According to ML-r2SCAN, a neutral vacant carbon site in tetragonal NbMo₄C₄ (I4/m) (carbon-rich environment) has a formation enthalpy of 0.57 eV.

According to ML-HSE06 with spin–orbit coupling, the InₓGa₁₋ₓAs (x = 0.125)/InₓAl₁₋ₓAs (x = 0.9375) heterojunction, pseudomorphic on AlAs₀.₁₂₅Sb₀.₈₇₅(001) (remark: this method failed a lab check) has an Ev(In₀.₁₂₅Ga₀.₈₇₅As) - Ev(In₀.₉₃₇₅Al₀.₀₆₂₅As) of 0.31 eV.

At the ML-r²SCAN+rVV10 with HSE06 band edges level, monoclinic ZrO₂(11-1) covered by tetragonal Pa(110), fit 3 (remark: this method failed a lab check) shows an n-type Schottky barrier height of 0.87 eV.

According to ML-HSE06, monoclinic AlGa₂AsTe₃ (Pc) has an estimated band-gap energy of 1.19 eV.

At the ML-r2SCAN level, non-crystalline 78.2SiO₂–12.6B₂O₃–6.9TiO₂–2.3Y₂O₃ (mol%) (remark: a learned potential made the glass) shows a dielectric constant κ (static) of 4.40.

According to ML-r2SCAN, Rb3Y(IO3)6 (P-1) has an effective mass of holes of 5.0 m_e.

According to ML-r²SCAN+rVV10, the (10-1) surface of MgZn7Se8 (C2) has a γ_surf of 0.56 J/m2.

At the ML-r2SCAN level, hexagonal scandium(III) tellurite (P6₃/m) shows an electron effective mass of 1.64 m_e.

According to ML-r2SCAN, cubic AgNa₂As (Fm-3) has an electronic part of the relative permittivity (εel) of 10.1.

According to ML-r²SCAN+rVV10, an orthorhombic SrZnO₂(001)/cubic Cu₂O(110) stack (remark: this method failed a lab check) has a work of separation W_sep of 1.55 J/m2.

According to ML-PBEsol, tetragonal Al₃Mg (I4/mmm) has a G of 36.3 GPa.

According to ML-r²SCAN+rVV10, amorphous Se42Ge26Te32 (remark: a learned potential made the glass) has a Young's modulus of 17.2 GPa.

According to ML-r²SCAN+rVV10, a trigonal TiTe₂(0001)/cubic Ge(110) stack (remark: this method failed a lab check) has a work of separation W_sep of 0.47 J/m2.

At the ML-r2SCAN level, Pt₃Te₄ on top of GaAs(001) shows an interfacial energy γ of 0.60 J/m2.

According to ML-r²SCAN with hybrid band edges, amorphous Y0.5Hf0.5Te1.07N0.46 on Si (remark: a learned potential made the glass; this method failed a lab check) has a conduction band offset (Y₀.₅Hf₀.₅Te₁.₀₇N₀.₄₆ relative to Si) of 1.03 eV.

At the ML-r²SCAN with hybrid band edges level, the amorphous Al₀.₈In₀.₂O₁.₀₉N₀.₂₇/GaN insulator-semiconductor interface (remark: a learned potential made the glass; this method failed a lab check) shows a conduction band offset (Al₀.₈In₀.₂O₁.₀₉N₀.₂₇ relative to GaN) of 0.49 eV.

At the ML-r²SCAN+rVV10 with HSE06 band edges level, a vacant tantalum site in monoclinic ditantalum pentoxide (P2₁/m) (remark: further charges may be stable) shows a trap level Et − Ev (0/+) of 0.92 eV.

At the ML-r²SCAN+rVV10 with HSE06 band edges level, a cubic CdSe(110)/orthorhombic SrV₂O₆(001) stack, fit 2 shows an Ev(CdSe) - Ev(SrV₂O₆) of 2.42 eV.

According to ML-HSE06, orthorhombic ScNa₅O₄ (Pmmn) (remark: without LO-TO splitting) has a highest optical phonon frequency at Γ of 633 cm-1.

At the ML-r2SCAN level, PbB2Se4 (I422) shows a bulk modulus K of 43.6 GPa.

According to ML-r2SCAN, Al2CrPt4 (P-3m1) has an E_f of -0.75 eV atom⁻¹.

At the ML-r²SCAN+rVV10 level, non-crystalline 79.5BaO–18.7Al₂O₃–1.8Ta₂O₅ (mol%) (remark: a learned potential made the glass) shows a density ρ of 5.07 g cm⁻³.

At the ML-r²SCAN+rVV10 with HSE06 band edges level, interstitial Cl in Nb3ICl7 (P3m1) (remark: further charges may be stable) shows a trap level Et − Ev (0/+) of 0.37 eV.

At the ML-r²SCAN with hybrid band edges level, the amorphous Hf₀.₆La₀.₄O₁.₅₄N₀.₁₇/1L WS₂ insulator-semiconductor interface (remark: a learned potential made the glass; this method failed a lab check) shows a conduction band offset (Hf₀.₆La₀.₄O₁.₅₄N₀.₁₇ relative to WS₂) of 2.80 eV.

At the ML-r2SCAN level, monoclinic ZnRbAs (C2/m) shows a bulk modulus K of 28.9 GPa.

At the ML-r2SCAN level, orthorhombic FeNa₂Se₂ (Ibam) shows an orientation-averaged linear expansion coefficient α(300 K) of 23.8 ×10⁻⁶ K⁻¹.

At the ML-r²SCAN+rVV10 level, 1L MoS₂ in contact with TiN(100) shows an unrelaxed work of separation W_sep of 0.78 J/m2.

At the ML-r²SCAN+rVV10 level, a neutral vacant tellurium site in orthorhombic MgAsTe (Pnma) (tellurium-rich environment) shows a formation enthalpy of 1.85 eV.

At the ML-HSE06 level, F on O's site in SrY2Si3O10 (P-1) (remark: further charges may be stable) shows a trap level Et − Ev (0/+) of 5.48 eV.

At the ML-r2SCAN level, a neutral vacant nitrogen site in orthorhombic NbTi₂N₃ (Immm) (nitrogen-rich environment) shows a formation enthalpy of 2.35 eV.

At the ML-r2SCAN level, orthorhombic Sc₁₀La₃Si₃As₇ (Pmn2₁) shows an E_f of -1.27 eV atom⁻¹.

At the ML-r²SCAN+rVV10 level, Y6PtTe2 (P-62m) shows a G of 34.4 GPa.